Estimated by a model fitted to DFT

According to estimated r²SCAN+rVV10, Ce(111) on WSi2(110) (molybdenum disilicide structure) (remark: this method has passed no lab check, and failed one on pairs that react) has a work of separation of 3.08 J/m^2.
According to estimated r²SCAN+rVV10, P63/mmc ZrNi3(0001) on Fd-3m LaNi2(111) has a work of separation of 3.43 J/m^2.